None of the values below was calculated or measured; each is a machine-learned estimate of what the named method would yield. Some random noise has been added.

What does ML-r2SCAN meta-GGA give for the relaxed work of separation of an overlayer of Sn(100) on Fe2P-structured Pd2Si(10-11) with C at a dose of 2.3e14 cm^-2 at the buried interface (remark: not checked against measurements)? 1.50 J m-2.
In the case of the Zn(0001)/ζ-Fe2N-structured W2C(101) stack with 4.7 atoms of B per square nanometre between the layers (remark: this method has passed no lab check, and failed one on pairs that react), the relaxed film-substrate work of separation from ML-r2SCAN+rVV10 is about 1.3 J m-2.
The value we adopt for the ML-HSE06 hybrid DFT E_bind (neutral pair from neutral constituents, isolated defects minus complex) of the Mg_Ge–Mnᵢ pair in zinc-blende SiGe (ordered alloy structure) is about 2.04 eV.
Density functional theory with ML-HSE06 hybrid DFT puts the interstitial binding energy (relative to the existing neutral cluster and a distant neutral interstitial, positive if bound) for the Pt interstitial attached to a single As3V defect in diamond-cubic Ge (No. 227) at 2.86 eV.
For Ti on Ge's site next to interstitial Mn in diamond-cubic Ge (Fd-3m), the binding energy of the complex (neutral defects, positive = bound) expected from ML-HSE06 hybrid DFT is 2.7 eV.
In the case of Au on Ge's site next to Mn on Si's site in zinc-blende SiGe (F-43m, an ordered alloy), the binding energy (positive if they attract) (between neutral defects) from ML-HSE06 hybrid DFT is about 0.6 eV.
When the complex formed by Pd replacing Ge and Zn at an interstitial site (Pd_Ge–Znᵢ) in tetragonal GeO₂ is treated with ML-HSE06 hybrid DFT, the binding energy of the complex (positive = bound) for neutral defects is about 2.9 eV.
Estimated work of separation after relaxation for a layer of Al3Sc(111) on a substrate of rutile-structured IrO2(110) with Zr at a dose of 6.7e14 cm^-2 sandwiched between them (remark: not checked against measurements) (ML-r2SCAN meta-GGA): 1.3 J m-2.
The ML-r2SCAN meta-GGA data give the segregation energy (minimum dopant energy over interface sites minus its energy within the semiconductor) for the F interstitial at the RhBi/Si(001) interface (remark: an idealized interface) as -1.4 eV.
For the association energy (neutral pair from neutral constituents, isolated defects minus complex) of W on Si's site next to interstitial W in zinc-blende SiGe (F-43m, an ordered alloy), ML-HSE06 hybrid DFT yields 1.98 eV.
Within the ML-r2SCAN meta-GGA approximation, the best-site segregation energy for a single B interstitial at the interface that SiGe(001) forms with Mg (remark: an idealized interface) takes the value -3.7 eV.
ML-r2SCAN meta-GGA | the WC/Si(001) interface with a substitutional Be atom (remark: an idealized interface) | dopant segregation energy | about -2.81 eV
The ML-HSE06 hybrid DFT value of the binding energy (positive if they attract) (between neutral defects) for an O vacancy defect complexed with an interstitial C atom in monoclinic HfO2 (P21/c, no. 14) is 3.46 eV.
The entry for the beryllium-nitrogen pair (Be_Zn–N_Se) in ZnSe (zinc selenide) records the ML-HSE06 hybrid DFT binding energy (positive if they attract) (between neutral defects) as 1.03 eV.
In ML-HSE06 hybrid DFT, the Eb (isolated defects minus complex) for neutral pair from neutral constituents associated with a Fe interstitial defect paired with Ge-site N in zinc-blende SiGe (atomically ordered alloy) is 2.14 eV.
